# Approximate values from a learned model for possibly hypothetical materials (not simulated directly)

| Compound | Space group | Case | Theory | Remark | Result |
|---|---|---|---|---|---|
| NaLi2LaBi2 | P-3m1 | interstitial Al | an ML model of the study of a defect (r2SCAN+rVV10, against HSE06's band edges) | further charges may be stable | mid-gap defect formation energy in the most favourable chemical-potential limit 2.3 eV |
| ordered In₀.₇₅Ga₁.₂₅O₃ | Ia-3d, No. 230 | interstitial Ag (Agᵢ) | an ML model of the study of a defect (r2SCAN, against HSE06's band edges) | further charges may be stable | mid-gap defect formation energy in the most favourable chemical-potential limit 3.4 eV |
| Ca₂(Se₂O₅)(SeO₃) | P-1, No. 2 | substitutional I impurity at the O site (IO), under the most favorable growth conditions for the defect | ML-r2SCAN with HSE06 band edges | further charges may be stable | defect formation energy E^f for a mid-gap Fermi level 2.7 eV |
| Te₂Se | P6₃mc, No. 186 | substitutional N impurity at the Se site (NSe), under the most favorable growth conditions for the defect | ML-r2SCAN+rVV10 with HSE06 band edges | further charges may be stable | defect formation energy E^f for a mid-gap Fermi level 3.3 eV |
| K₅AuP₂ | P6₃/mmc, No. 194 | substitutional O impurity at the P site (OP), under the most favorable growth conditions for the defect | ML-r2SCAN+rVV10 with HSE06 band edges | further charges may be stable | defect formation energy E^f for a mid-gap Fermi level 1.5 eV |
| ZnCd6HgTe8 | P1 | I on Te's site | an ML model of the study of a defect (r2SCAN, against HSE06's band edges) | further charges may be stable | mid-gap defect formation energy in the most favourable chemical-potential limit 0.4 eV |
| CdZnSi₂As₄ | I-4, No. 82 | substitutional N impurity at the Si site (NSi) | an ML model of the study of a defect (r2SCAN, against HSE06's band edges) | further charges may be stable | mid-gap defect formation energy in the most favourable chemical-potential limit 3.5 eV |
| magnesium silicon phosphide | Pmc2₁, No. 26 | Mg-on-Si antisite defect (MgSi), under the most favorable growth conditions for the defect | ML-r2SCAN+rVV10 with HSE06 band edges | further charges may be stable | defect formation energy E^f for a mid-gap Fermi level 1.5 eV |
| tetragonal red lead | - | interstitial H (Hᵢ) | an ML model of the study of a defect (r2SCAN, against HSE06's band edges, with one trapped carrier's self-interaction removed) | further charges may be stable | mid-gap defect formation energy in the most favourable chemical-potential limit 0.5 eV |
| Hg₂NpO₄ | P2₁/c, No. 14 | interstitial H (Hᵢ) | an ML model of the study of a defect (r2SCAN, against HSE06's band edges) | further charges may be stable | mid-gap defect formation energy in the most favourable chemical-potential limit 0.5 eV |
| PtTa2O6 | C2/c | interstitial O, in the growth that favours it most | ML-r2SCAN with HSE06 band edges | further charges may be stable | defect formation energy E^f for a mid-gap Fermi level 1.5 eV |
| scandium(III) telluride | Fddd, No. 70 | interstitial Pt (Ptᵢ) | an ML model of the study of a defect (r2SCAN+rVV10, against HSE06's band edges) | further charges may be stable | mid-gap defect formation energy in the most favourable chemical-potential limit 1.2 eV |
| Ba2Ge | Pnma | K on Ba's site, in the growth that favours it most | ML-r2SCAN with HSE06 band edges | further charges may be stable | defect formation energy E^f for a mid-gap Fermi level 0.3 eV |
| monoclinic lithium boron nitride | - | substitutional C impurity at the N site (CN), under the most favorable growth conditions for the defect | ML-r2SCAN with HSE06 band edges | further charges may be stable | defect formation energy E^f for a mid-gap Fermi level 1.5 eV |
| TaVO₅ | P2₁/c, No. 14 | substitutional Ti impurity at the Ta site (Ti_Ta), under the most favorable growth conditions for the defect | ML-r2SCAN with HSE06 band edges | further charges may be stable | defect formation energy E^f for a mid-gap Fermi level 1.0 eV |
| GeBPO₅ | Pna2₁, No. 33 | substitutional Si impurity at the P site (SiP), under the most favorable growth conditions for the defect | ML-r2SCAN with HSE06 band edges | further charges may be stable | defect formation energy E^f for a mid-gap Fermi level 0.4 eV |